Mg(0001)/1L-Bi$_2$Se$_3$ junction
functional: ML-r2SCAN+rVV10 with HSE06 band edges
remark: this method failed a lab check
electron barrier: -0.9 eV

Pt$_3$Sn(111)/1L-arsenene junction
functional: ML-r2SCAN+rVV10 with HSE06 band edges
remark: this method failed a lab check
electron barrier: 0.7 eV

Ag(110)/1L-SnSe$_2$ junction
functional: ML-r2SCAN+rVV10 with HSE06 band edges
remark: this method failed a lab check
electron barrier: 0.0 eV

NbN(100)/1L-MoSe$_2$ junction
functional: ML-r2SCAN+rVV10 with HSE06 band edges
remark: this method failed a lab check
electron barrier: 0.3 eV

IrTe$_2$/1L-MoSi$_2$N$_4$ junction
functional: ML-r2SCAN+rVV10 with HSE06 band edges
remark: this method failed a lab check
electron barrier: 1.4 eV

Os(0001)/1L-phosphorene junction
functional: ML-r2SCAN+rVV10 with HSE06 band edges
remark: this method failed a lab check
electron barrier: 0.4 eV

TiSe$_2$/1L-antimonene junction
functional: ML-r2SCAN+rVV10 with HSE06 band edges
remark: this method failed a lab check
electron barrier: 1.6 eV

monolayer BiOBr on NiTe2
functional: ML-r2SCAN+rVV10 with HSE06 band edges
remark: this method failed a lab check
electron barrier: -0.2 eV

Re(0001)/1L-BiOI junction
functional: ML-r2SCAN+rVV10 with HSE06 band edges
remark: this method failed a lab check
electron barrier: -0.6 eV

IrO$_2$(110)/1L-α-In$_2$Se$_3$ (octahedral In down) junction
functional: ML-r2SCAN+rVV10 with HSE06 band edges
remark: this method failed a lab check
electron barrier: 0.1 eV

Ni(111)/1L-arsenene junction
functional: ML-r2SCAN+rVV10 with HSE06 band edges
remark: this method failed a lab check
electron barrier: 0.9 eV

TaN(100)/1L-α-In$_2$Se$_3$ (tetrahedral In down) junction
functional: ML-r2SCAN+rVV10 with HSE06 band edges
remark: this method failed a lab check
electron barrier: 0.2 eV

Nb(100)/1L-WSi$_2$N$_4$ junction
functional: ML-r2SCAN+rVV10 with HSE06 band edges
remark: this method failed a lab check
electron barrier: 0.2 eV

graphite/1L-WSSe (Se side down) junction
functional: ML-r2SCAN+rVV10 with HSE06 band edges
remark: this method failed a lab check
electron barrier: 1.2 eV

Al(100)/1L-BiOBr junction
functional: ML-r2SCAN+rVV10 with HSE06 band edges
remark: this method failed a lab check
electron barrier: -0.3 eV

monolayer SnO on PtTe2
functional: ML-r2SCAN+rVV10 with HSE06 band edges
remark: this method failed a lab check
electron barrier: 2.0 eV

Al(110)/1L-SnSe junction
functional: ML-r2SCAN+rVV10 with HSE06 band edges
remark: this method failed a lab check
electron barrier: 0.6 eV

Ti$_3$C$_2$Cl$_2$/1L-TiS$_3$ junction
functional: ML-r2SCAN+rVV10 with HSE06 band edges
remark: this method failed a lab check
electron barrier: 0.3 eV

monolayer PtTe2 on Ru(10-11)
functional: ML-r2SCAN+rVV10 with HSE06 band edges
remark: this method failed a lab check
electron barrier: 1.1 eV

monolayer h-BN on RuO2(110)
functional: ML-r2SCAN+rVV10 with HSE06 band edges
remark: this method failed a lab check
electron barrier: 3.9 eV

Au(111)/1L-GeSe junction
functional: ML-r2SCAN+rVV10 with HSE06 band edges
remark: this method failed a lab check
electron barrier: 1.2 eV

In(101)/1L-PdSe$_2$ junction
functional: ML-r2SCAN+rVV10 with HSE06 band edges
remark: this method failed a lab check
electron barrier: 0.6 eV

monolayer SnS2 on ZrN(100)
functional: ML-r2SCAN+rVV10 with HSE06 band edges
remark: this method failed a lab check
electron barrier: 0.2 eV

YSiS/1L-HfS$_2$ junction
functional: ML-r2SCAN+rVV10 with HSE06 band edges
remark: this method failed a lab check
electron barrier: 0.2 eV